Within ML-r2SCAN with HSE06 band edges, Br(N) in SrBe₂N₂ (I4/mcm, tetragonal) (in the growth environment that most promotes this defect) (remark: further charges may be stable) is found to have a defect formation energy E^f for a mid-gap Fermi level of 3.21 eV. Within ML-r2SCAN with HSE06 band edges, V(O) in Cd₃Al₄O₉ (P1̄, triclinic) (in the growth environment that most promotes this defect) (remark: further charges may be stable) is found to have a defect formation energy E^f for a mid-gap Fermi level of 0.83 eV. Fᵢ in β-SrAl₂O₄ (P6₃, hexagonal) (in the growth environment that most promotes this defect) was studied in ML-r2SCAN with HSE06 band edges (remark: further charges may be stable), where its defect formation energy E^f for a mid-gap Fermi level equals 0.73 eV. Within ML-r2SCAN+rVV10 with HSE06 band edges, V(Ge) in MgGeTe₂ (P4̄m2, tetragonal) (in the growth environment that most promotes this defect) (remark: further charges may be stable) is found to have a defect formation energy E^f for a mid-gap Fermi level of 0.12 eV. Within ML-r2SCAN with HSE06 band edges, Hg(S) in Mg₃HgS₄ (P4̄3m, cubic) (in the growth environment that most promotes this defect) (remark: further charges may be stable) is found to have a defect formation energy E^f for a mid-gap Fermi level of 2.48 eV. Within ML-r2SCAN with HSE06 band edges, Na(La) in Ba₂LaAg₅S₆ (C2/m, monoclinic) (in the growth environment that most promotes this defect) (remark: further charges may be stable) is found to have a defect formation energy E^f for a mid-gap Fermi level of -0.18 eV. Within ML-r2SCAN with HSE06 band edges, Vac(V) in Sr₂CaV₂O₈ (R3̄m, rhombohedral) (in the growth environment that most promotes this defect) (remark: further charges may be stable) is found to have a defect formation energy E^f for a mid-gap Fermi level of 4.45 eV. Within ML-r2SCAN with HSE06 band edges, Te(C) in Al₂CS (P4̄m2, tetragonal) (in the growth environment that most promotes this defect) (remark: further charges may be stable) is found to have a defect formation energy E^f for a mid-gap Fermi level of 1.27 eV. Fe on Ga's site in Lu5GaS9 (P-1) (in the growth that favours it most) was studied in ML-r2SCAN with HSE06 band edges (remark: further charges may be stable), where its defect formation energy E^f for a mid-gap Fermi level equals 0.60 eV. Within an ML model of the study of a defect (r2SCAN+rVV10, against HSE06's band edges), Hᵢ in AgBeGaTe₃ (Cm, monoclinic) (remark: further charges may be stable) is found to have a defect formation enthalpy at mid-gap E_F under the growth conditions most favourable to the defect of 1.50 eV. Within ML-r2SCAN+rVV10 with HSE06 band edges, interstitial S in YHgInS4 (Imma) (in the growth that favours it most) (remark: further charges may be stable) is found to have a defect formation energy E^f for a mid-gap Fermi level of 1.15 eV. Within ML-r2SCAN+rVV10 with HSE06 band edges, P(S) in MgS (P6₃mc, hexagonal) (in the growth environment that most promotes this defect) (remark: further charges may be stable) is found to have a defect formation energy E^f for a mid-gap Fermi level of 1.43 eV. F(S) in BiS₂ (C2/m, monoclinic) (in the growth environment that most promotes this defect) was studied in ML-r2SCAN+rVV10 with HSE06 band edges (remark: further charges may be stable), where its defect formation energy E^f for a mid-gap Fermi level equals 0.71 eV. Cu(Ga) in Ga₂O₃ (C2/m, monoclinic) was studied in an ML model of the study of a defect (r2SCAN, against HSE06's band edges, with one trapped carrier's self-interaction removed) (remark: further charges may be stable), where its defect formation enthalpy at mid-gap E_F under the growth conditions most favourable to the defect equals 1.06 eV. Within ML-r2SCAN with HSE06 band edges, N(P) in SrP₈ (P1̄, triclinic) (in the growth environment that most promotes this defect) (remark: further charges may be stable) is found to have a defect formation energy E^f for a mid-gap Fermi level of 1.23 eV. Vanadium incorporated on the Sn sublattice in Cu₆Zn₃Sn₃Se₄S₈ (Cm, monoclinic) (in the growth environment that most promotes this defect) was studied in ML-r2SCAN with HSE06 band edges (remark: further charges may be stable), where its defect formation energy E^f for a mid-gap Fermi level equals 1.11 eV.